Read every value below as a machine-learned estimate of what the stated method would give, not as a calculation or measurement. Some random noise has been added.

As for a nearest-neighbor Ag(Ge)–Ag(Si) pair in zinc-blende Si0.5Ge0.5 (F-43m, atomically ordered alloy), the E_b for neutral defects (positive if bound) with ML-estimated HSE comes out at 0.78 eV.
The segregation energy per atom (most stable interface position minus a position inside the semiconductor) obtained with ML-estimated r²SCAN for one tellurium atom in place of a host Si atom at an interface site in the a-SnO2/Si(001) stack (remark: an idealized interface; a learned potential made the glass) is about -1.5 eV.
For the palladium–tungsten complex (Pd(i)–W(i)) in orthorhombic disilicon dinitride oxide (Cmc2_1, orthorhombic), the ML-estimated HSE association energy (energy released on pairing) for neutral pair from neutral constituents is 2.2 eV.
Within ML-estimated HSE, the binding energy (positive if they attract) (between neutral defects) for yttrium at the zinc position next to aluminum at an interstitial site in zinc telluride (F-43m) comes to 0.81 eV.
Applied to the Se_O-C_Si associate in sinoite (disilicon dinitride oxide), ML-estimated HSE gives the pair binding energy for neutral pair from neutral constituents (energy released on pairing) as 2.0 eV.
System: Sc on Ce's site next to Ta on Ce's site in ceria (CeO2) (Fm-3m); functional: ML-estimated HSE; pairing energy for neutral defects (positive if bound): 0.9 eV.
